Estimates, from a fitted model

# ML-estimated bandgap [eV]; ML-estimated atomic volume Ω [Å³]; ML-estimated thermal conductivity [W m⁻¹ K⁻¹]
BaTi0.9Ge0.1O3 | 3.28 12.91 2.53
K2LiSe6Tl3 | 1.54 28.1 0.55
Cr4GaSbSe9 | 0.67 21.8 1.25
Nd4MoSe2O15 | 3.50 13.82 2.08
AgSbPbSe3 | 0.76 26.1 0.353
BeK0.36Rb1.64SnTe4 | 1.28 34.6 0.67
BiC4LiO8 [Cmcm, no. 63] | 3.58 12.63 1.52
Ta3I6.86Br0.14 | 1.04 33.5 1.12
Sn0.49Ca0.51S | 1.57 24.0 1.64
Rb2NaInCl6 [Fm-3m] | 4.69 28.0 0.96
SmAs0.3V0.7O4 | 3.56 13.63 4.46
LuO6RbSe2 | 4.93 17.19 1.59
NNb5O14Sr3 | 2.69 13.19 1.57
MgGeO2 | 3.38 13.58 5.8
LaOSeTbTe | 1.73 24.8 1.67
BaNO2P | 5.49 15.11 3.13
RhS4Sb | 1.23 20.2 5.7
Ba2Ni0.82Zn0.18TeO6 | 3.38 13.73 2.39
F6GdSc | 8.55 16.61 3.67
In5O12Tb3 | 3.53 13.51 6.1
BrGd0.51Eu0.49O | 2.61 20.6 2.99
K0.1Cs0.9GaTe2 [C2/c, no. 15] | 1.77 39.2 0.78
CuI2 | 1.48 32.1 1.48
O15Pb7Si5 | 3.60 16.04 1.91